Surrogate-model predictions for real and hypothetical materials (not calculations):

Task: estimate the ML-r2SCAN+U result for RbMgCrF₆ (space group P3̄1c).
Answer: hole mass (along c) 41 m_e

Q: What does ML-DFT (r2SCAN) give for NaCa₂N (space group R3m)?
A: The unscreened plasma energy of free electrons is 3.44 eV.

Q: What does ML-DFT (r2SCAN) give for CaMgAgZn2 (space group Imm2)?
A: The unscreened plasma energy of free electrons is 6.71 eV.

Q: What does ML-DFT (r2SCAN) give for Pt₂Sn₂TeS (space group P2₁)?
A: The r2SCAN gap without the coupling is 0.28 eV.

Q: What does ML-DFT (r2SCAN) give for Ag₃Au₅ (space group Pmm2)?
A: The elastic constant (C11) is 175 GPa.

Task: estimate the ML-r2SCAN+SOC result for Mg₃MoO₆ (space group P2₁/c).
Answer: valence spin splitting 0.00 meV

Q: What does ML-r2SCAN+rVV10 with HSE06 band edges give for TeO₃(123̄2) contacted by TaO₂(100) (remark: this method failed a lab check)?
A: The hole barrier is 3.39 eV.

Q: What does ML-DFT (r2SCAN) give for La₂Ir₃ZnGa₄ (space group P4̄m2)?
A: The absorption of a small sphere in water (700 to 1350 nm) is 5.61 μm²/μm³.

Q: What does ML-r2SCAN+rVV10 shifted to the HSE06 gap give for C24F28LiN8LaS4 (space group I-4)?
A: The direct absorption at 589 nm is 0.0 per μm.

Task: estimate the ML-r2SCAN+rVV10 result for Mo(110) on a scheelite-structured SrMoO₄(112) substrate.
Answer: spacing 1.30 Å

Q: What does ML-DFT (r2SCAN) give for LaRh5Ga4 (space group P4/mmm)?
A: The mean sound speed is 2.91 km/s.

Q: What does ML-DFT (r2SCAN) give for Hf₄Bi₂ScP (space group P3̄m1)?
A: The absorption of a small sphere in water (400 to 700 nm) is 13.5 μm²/μm³.